* Li₂ZnTiO₄ [Pc, #7]: ML-r²SCAN (remark: without LO-TO splitting) top zone-centre optical mode 764 cm-1
* Al₃Ga₂Sb₄P [P4₂/mnm, #136]: ML-r2SCAN+rVV10 (remark: without LO-TO splitting) top zone-centre optical mode 397 cm-1
* CdGeTeO₆ [I4, #79]: ML-r²SCAN (remark: without LO-TO splitting) top zone-centre optical mode 773 cm-1
* CsGa₃Sb₄ [C222, #21]: ML-r2SCAN+rVV10 (remark: without LO-TO splitting) top zone-centre optical mode 229 cm-1